# Output of a DFT surrogate

We ran ML-r2SCAN on Y6Rh5 [Immm] and found that its lateral contraction ratio ν is 0.34.
When tetragonal Ta₆FePd [P4/mmm, No. 123] is calculated with ML-r2SCAN, the transport spin polarization is -2 %.
When monoclinic CuB₁₀O₃H₉Cl₂ [C2, No. 5] is calculated with ML-r2SCAN+rVV10, the Young modulus is 20 GPa.
We ran ML-r2SCAN+rVV10 on monoclinic MnTaS₄ [C2/m, No. 12] and found that its predicted band gap including spin-orbit coupling is 0.0 eV.